Machine-learning estimates, not calculations

monoclinic HfO2 [P21/c], W on Hf's site next to interstitial Be / surrogate HSE06 / binding energy with pair and constituents neutral 0.47 eV